These calculated values have been blurred a little, so none is exact.

Density functional theory with approximate DFT-HSE06 puts the E(+/0) - E$_{VBM}$ for C at the Si position paired with O at the N position in β-silicon nitride at 3.1 eV.
For reference, the approximate r²SCAN+rVV10 with HSE06 band edges E$_v$(Ca$_4$As$_2$O) - E$_v$(GeAsSe) for tetragonal Ca$_4$As$_2$O(001)/orthorhombic GeAsSe(001) is 1.23 eV.
Note on a vacancy of Ge next to interstitial H in rutile GeO2 (P42/mnm) (remark: v_Ge–H_i can rearrange into a lower defect): E(2−/3−) - E$_{VBM}$ with approximate DFT-HSE06 is 1.27 eV.
Approximate r²SCAN (Ansatz, unrelaxed, k points: 2) segregation energy with respect to a bulk site for the carbon interstitial at site 3 (1 Ti and 3 Si neighbours) in an amorphous Ti$_{0.50}$Si$_{0.50}$ contact layer on silicon (sample 1): -0.44 eV.
Using approximate HSE06 with spin–orbit coupling, we find that the electron Schottky barrier shift Δφ$_{Bn}$ for sample 2 of the contact of amorphous Ti$_{0.50}$Ge$_{0.50}$ on germanium with Ge replaced by As at plane 3, site 1 (4 Ge neighbours) is about -0.5 eV.
We consider Ge at the Si position paired with an O interstitial defect in 4H-silicon carbide (remark: at or just beyond a band edge in HSE06), for which the approximate DFT-HSE06 E(2+/+) - E$_{VBM}$ is about -0.5 eV.
Approximate DFT-HSE06 predicts the metastable donor ionization energy (+/0) for Si at the Ga position paired with a missing In atom in IGZO (InGaZnO$_4$) (P2/m, ordered alloy) (remark: Si_Ga–v_In(+1) can rearrange into a lower defect; the host may rearrange around Si_Ga–v_In(+1); Si_Ga–v_In(0) can rearrange into a lower defect; Si_Ga–v_In can rearrange into a lower defect) to be 0.9 eV.
What does approximate HSE06 with spin–orbit coupling give for the E$_c$(In$_{0.5}$Ga$_{0.5}$P) - E$_c$(Al$_{0.5}$Ga$_{0.5}$As$_{0.75}$P$_{0.25}$) of Al0.5Ga0.5As0.75P0.25/In0.5Ga0.5P on GaAs(001)? about -0.16 eV.
The value we adopt for the approximate r²SCAN+rVV10 with HSE06 band edges hole injection barrier of monolayer WS2 on Cd(10-10) (remark: this method failed a lab check: a barrier's change between two contacts, against spectra) is 1.70 eV.
We report the approximate r²SCAN+rVV10 interfacial work of separation for cubic LaCd(111) grown on delafossite PtCoO$_2$(0001) as 4.68 J m⁻².
Turning to sample 3 of the contact of amorphous Ti$_{0.33}$Si$_{0.67}$ on silicon with Si replaced by In at plane 2, site 1 (4 Si neighbours), the approximate r²SCAN (VASP, relaxed, spin orbit: False) electron Schottky barrier shift Δφ$_{Bn}$ amounts to 0.2 eV.
With approximate DFT-HSE06, the E$_b$ (neutral defects, > 0 is attractive) for a missing Mg atom paired with a missing Mg atom in magnesia (MgO) (remark: v_Mg–v_Mg(0) can rearrange into a lower defect; the host may rearrange around v_Mg–v_Mg(0)) is 1.30 eV.
With exchange and correlation described by approximate DFT-HSE06, the donor ionization energy (+/0) for Ca at the Al position paired with a H interstitial defect in aluminum nitride (AlN) is 5.13 eV.
We consider the Ge/Si(110) heterostructure with an interfacial Ge or Si atom replaced by In (1.59×10¹⁴ atoms/cm²), for which the approximate DFT-r2SCAN impurity energy at the interface relative to the Si interior is -0.39 eV.
The value we adopt for the approximate DFT-HSE06 E$_b$ (($\mathrm{N_{O}}$–$\mathrm{v_{O}}$) (q = -1) formed from $\mathrm{N_{O}}$ (q = -1) + $\mathrm{v_{O}}$ (q = 0), > 0 is attractive) of N at the O position paired with a missing O atom in cubic scandia (Ia-3) is 0.28 eV.
Method: approximate HSE06 with spin–orbit coupling; property: electron Schottky barrier shift Δφ$_{Bn}$; structure: wide sample 6 of the Si/amorphous Ti$_{0.50}$Si$_{0.50}$ interface with Al in place of Si at site 5 of layer 1 (surrounded by 1 Ti and 4 Si); value: about 0.04 eV.
This section concerns Bi in place of Ge at the interface of GaAs on Ge(110) (1.46×10¹⁴ per cm²), whose impurity energy at the interface relative to the Ge interior in approximate DFT-HSE06 is about -0.01 eV.
The approximate DFT-HSE06 prediction for the E$_b$ (($\mathrm{Ti_{Si}}$–$\mathrm{H_{i}}$) (q = -1) formed from $\mathrm{Ti_{Si}}$ (q = 0) + $\mathrm{H_{i}}$ (q = -1), > 0 is attractive) of Ti at the Si position paired with a H interstitial defect in β-silicon nitride (P6$_3$/m) is about 1.4 eV.
